Neural-network predictions (not calculations).

1. Sc2Zn3Ge in Fmmm: ML-r2SCAN E_f -0.53 eV/atom
2. TlYP2Se7 in C2: ML-r2SCAN+rVV10 E_f -0.66 eV/atom